Machine-learning estimates, not calculations

{"formula": "β-silicon carbide", "case": "S_C-H_i complex", "xc": "ML-predicted HSE06", "complex binding energy for (S_C–H_i)••• formed from S_C•• + H_i• (energy cost of separating the pair) [eV]": -0.88}